Estimates from a network trained on simulations for known or invented materials.

OSV (Pmmn, #59) was studied in ML-HSE06, where its predicted band gap equals 0.2 eV.

Within ML-r²SCAN, Be₃S₆Ti (R3, #146) is found to have a heat of formation of -1.0 eV per atom.

Within ML-r²SCAN, the (100) surface of AuNiZr₄ (P4/mcc, #124) is found to have a work function φ of 3.7 eV.

Within ML-r²SCAN, GaGeLaNi₂ (I4/mmm, #139) is found to have a plasma energy ħω_p of 4.5 eV.

Sr(111) deposited on ThH2-structured Pt₂Si(112) was studied in ML-r²SCAN+rVV10 (remark: this method failed a lab check), where its ideal work of separation equals 2.6 J/m2.

Within ML-r²SCAN+rVV10 with HSE06 band edges, Rh(001) deposited on Ga₂O₃(011̄2) (corundum type) is found to have an n-type Schottky barrier height of 1.6 eV.

Ag₂CaF₈Rh (P2/m, #10) was studied in ML-r²SCAN, where its heat of formation equals -2.2 eV per atom.

The (101̄) surface of C₄KO₄Ti₆ (P2₁/m, #11) was studied in ML-r²SCAN, where its r²SCAN ΔE_ads(H) equals -0.4 eV.

Within ML-r²SCAN, a neutral Y vacancy defect in B₆Co₆Mn₆Y (R3̄m, #166) (at the Y-rich extreme) is found to have a formation enthalpy of 4.4 eV.

Within ML-r²SCAN, Nb₇Si (I4/mmm, #139) is found to have a shear modulus G of 45 GPa.

Sc(0001) deposited on rock salt-structured HfC(001) was studied in ML-r²SCAN+rVV10 (remark: this method failed a lab check), where its ideal work of separation equals 2.9 J/m2.

Within ML-r²SCAN, Pt and Ge on each other's sites in PtInGe (C2/m) (charge: 0) is found to have a total energy change on exchanging the positions of two nearby atoms of 1.5 eV.

Within ML-r²SCAN, Au and Pd on each other's sites in Mg6Au2Pd (P2/m) (charge: 0) is found to have a total energy change on exchanging the positions of two nearby atoms of 0.0 eV.

Pt₃Sn(111) deposited on rutile-structured OsO₂(101) was studied in ML-r²SCAN+rVV10 (remark: this method failed a lab check), where its ideal work of separation equals 1.8 J/m2.

the La₂Hf₂O₇(110) [Fd3̄m]/AlGaN₂(010) [Pmc2₁] [wurtzite (10-10)] interface was studied in ML-r²SCAN+rVV10 with HSE06 band edges, where its VBM of La₂Hf₂O₇ relative to AlGaN₂ equals -0.9 eV.

Within ML-r²SCAN, the (110) surface of AuGa (Pm3̄m, #221) is found to have a work function φ of 4.6 eV.